Learned estimates of DFT results for possibly hypothetical materials.

[ML-DFT (r2SCAN)] amorphous SiO2/HfO2 with a mixed-oxide dipole layer (50% Ce, 50% Dy) (remark: a learned potential made the glass; this method failed a lab check; the HfO2 is largely crystalline): threshold voltage shift ΔV_th = -0.445 V
[ML-r2SCAN+rVV10] Cs2Sr2AsP (P4mm): ΔH_f = -0.99 eV/atom
[ML-r2SCAN+rVV10 with HSE06 band edges] Pca21 CoAsS(120) on Pmc21 AlInN2(010) [wurtzite (10-10)]: valence band offset ΔE_v (positive if lower in AlInN2) = 0.88 eV
[ML-r2SCAN with hybrid band edges] 1L-WS2 channel with an a-HoO1.09N0.27 dielectric (remark: a learned potential made the glass; this method failed a lab check; 4f levels left out): conduction band offset (Ho1O1.09N0.27 minus WS2) = 2.55 eV